Formula  Symmetry  Case  Theory  Mean lattice thermal conductivity with one isotope of each element at 300 K by the Boltzmann equation in r2SCAN [W/(m K)]
Li$_{3}$NdTe$_{3}$  R$\bar{3}$, #148  temperature: 300  ML-r2SCAN+rVV10  2.27